Estimated by a model fitted to DFT

ML-estimated r²SCAN+rVV10 run on Cmcm YGe3(001) on P-421m BaS3(100) (remark: this method failed a lab check: work of separation) finished: interfacial work of separation = 1.25 J/m²
ML-estimated r²SCAN+rVV10 run on YMg(100) on NiSi(111) finished: interfacial work of separation = 3.36 J/m²
ML-estimated r²SCAN+rVV10 run on Os(0001) on RbTbSe2(10-14) (remark: this method failed a lab check: work of separation) finished: interfacial work of separation = 1.33 J/m²
ML-estimated r²SCAN+rVV10 run on As2Te3(001) on CaNb2O6(100) finished: interfacial work of separation = 0.35 J/m²
ML-estimated r²SCAN+rVV10 run on YRh2(110) on TiGa3(112) finished: interfacial work of separation = 3.49 J/m²
ML-estimated r²SCAN+rVV10 run on Ni3N(0001) on YPt2(111) finished: interfacial work of separation = 3.86 J/m²
ML-estimated r²SCAN+rVV10 run on CaBr2(110) on LaTaO4(001) finished: interfacial work of separation = 0.6 J/m²
ML-estimated r²SCAN+rVV10 run on NbB2(0001) on Cu(111) finished: interfacial work of separation = 4.25 J/m²